Surrogate-model predictions

formula; space group; system; theory; migration barrier [eV]
GaP; F-43m, cubic; diffusion of interstitial hafnium, zinc-blende, q = +2; ML-predicted DFT-HSE06; 1.62